Task: estimate the ML-r2SCAN + SOC result for HgBeMgK2Se4 (Pnma).
Answer: spin-splitting coefficient αCB 0.0000 eV Å

Q: What does ML-r2SCAN+rVV10 and r2SCAN give for InAgSi2Se6 (C2)?
A: The highest electromechanical coupling k² in the thickness-shear mode is 1.5 %.